# Surrogate-model predictions for possibly hypothetical materials (not calculations)

| crystal | symmetry | theory | result |
|---|---|---|---|
| Y2Ni4SiP3 | P-4m2 | ML-r²SCAN | bare plasma frequency ω_pl 4.09 eV |
| Si2NiIr3 | P63/mmc, No. 194 | ML-r²SCAN | bare plasma frequency ω_pl 4.38 eV |
| V3AsN | Cmcm | ML-r²SCAN | bare plasma frequency ω_pl 2.89 eV |
| Ca3MgTaCuPd5 | P21/m, No. 11 | ML-r²SCAN | bare plasma frequency ω_pl 3.15 eV |
| Mg9Al8Ag4Sn6Au24 | C2, No. 5 | ML-r²SCAN | bare plasma frequency ω_pl 4.46 eV |
| LaGa9FeCo | R-3, No. 148 | ML-r2SCAN, from the Fermi surface | mean free-carrier plasma frequency ω_pl 2.84 eV |
| Sc3RuIn3Ge2 | P-62m | ML-r²SCAN | bare plasma frequency ω_pl 2.09 eV |
| SrPdAuZn | F-43m, No. 216 | ML-r²SCAN | bare plasma frequency ω_pl 6.11 eV |
| BaCo3Pt2 | P6/mmm, No. 191 | ML-r²SCAN | bare plasma frequency ω_pl 3.90 eV |
| ZrIr2Pd | P4/mmm | ML-r²SCAN | bare plasma frequency ω_pl 5.59 eV |
| Ti2Ni2Ir2ZnY | P-4m2, No. 115 | ML-r²SCAN | bare plasma frequency ω_pl 3.84 eV |
| WCrRu14 | P4/mmm | ML-r²SCAN | bare plasma frequency ω_pl 5.89 eV |